# Neural-network predictions for real and hypothetical materials

ML-r²SCAN+rVV10 gives the K-Rb-Na-Pt compound K3Rb4NaPt4 in Ama2 a predicted energy band gap of 0.90 eV.
ML-TASK predicts that HgIn2Te4 (mercury indium telluride) in I-4 has a predicted energy band gap of 1.55 eV.